Approximate values from a learned model for possibly hypothetical materials.

crystal, symmetry, system, method, remark, result
orthorhombic InGaN2(110) [wurtzite (10-10)]/hexagonal PrBr3(10-10), -, -, ML-r2SCAN+rVV10, this method failed a lab check, work of separation 0.50 J/m²
SnP3 on AlN(10-10), -, -, ML-r2SCAN with HSE06 band edges, this method failed a lab check, electron barrier 2.27 eV
orthorhombic antiperovskite Ba3GeO(010)/thortveitite-type In2Si2O7(010) heterojunction, -, -, ML-r2SCAN+rVV10 with HSE06 band edges, -, valence offset (film less substrate) 4.27 eV
AuGe2Se2, C2/m, -, ML-r2SCAN+rVV10, -, plasma frequency 2.80 eV
Cu2HgGeS4, I-42m, Hg_Cu center, ML-HSE06, further charges may be stable, transition level above valence band (+1/0) 1.07 eV
Al3Sc(111) coating on Y2SiO5(−111), -, -, ML-r2SCAN+rVV10, this method failed a lab check, work of separation 1.12 J/m²
"Mg0.5625Cd0.4375Se/Al0.125In0.875Sb interface, (110) orientation, at the in-plane lattice constant of InAs0.6875P0.3125", -, -, ML-HSE06 + spin-orbit coupling, this method failed a lab check, electron barrier from the first layer into the second 0.08 eV
amorphous Al54Ca33La13 oxynitride with 30% N, -, -, ML-r2SCAN+rVV10, a learned potential made the glass, Young's modulus 109 GPa
"amorphous Ga–Mg–Se–S (48 at.% Ga, 10 at.% Mg, 27 at.% Se and 15 at.% S)", -, -, an ML model of a learned potential, -, density 4.18 g/cm³
LaAl3Si2, P6_3/mmc, -, ML-r²SCAN, -, estimated band gap 0.00 eV
Cu3Nb2N3S, C2/m, -, ML-r²SCAN, -, shear modulus 51 GPa
Fe14InIr, Cmmm, -, ML-r²SCAN, -, plasma frequency 4.57 eV
"amorphous Fe–B–C–N (64 at.% Fe, 14 at.% B, 10 at.% C and 12 at.% N)", -, -, ML-r²SCAN, a learned potential made the glass; the modulus is about 15% above a fully relaxed glass's, Young's modulus 181 GPa
Mn3(SeO3)3·H2O, P-1, "(1-10) face, from the bulk band edges", ML-HSE06, -, ionization potential 6.11 eV
Zr2Nb4In, P4/nmm, -, ML-r2SCAN+rVV10, -, energy of formation -0.06 eV per atom
"amorphous Hf-Al-Ga-O-N (cation ratio Hf:Al:Ga = 57:24:19, N/(N+O) = 0.09)", -, -, ML-r2SCAN with HSE06's shift, a learned potential made the glass; this method failed a lab check, estimated Tauc gap 4.57 eV
CsPuSe4, P4/nbm, -, ML-HSE06, -, estimated band gap 1.49 eV
Tb4N2Se3, C2/m, "(N_Se + Se_N) defect complex, charge: 0", ML-r²SCAN, -, energy to exchange two nearby atoms 2.17 eV
La5Os2, C2/c, "(Os_La + La_Os) defect complex, charge: 0", ML-r²SCAN, -, energy to exchange two nearby atoms 4.33 eV
TiPdPtAu6, P-1, -, ML-r²SCAN, -, estimated band gap 0.00 eV
Na7AgPd4Te8, Pmn2_1, -, ML-r²SCAN, -, shear modulus 10.6 GPa
Mg3ZnAl, C2/m, -, ML-r²SCAN, -, bulk modulus 50.2 GPa
Cr3Co9Re4C16, Pmmm, -, ML-r2SCAN+rVV10, -, energy of formation 0.14 eV per atom
SrMg15Ge8, Pm, -, ML-r²SCAN, -, bulk modulus 53 GPa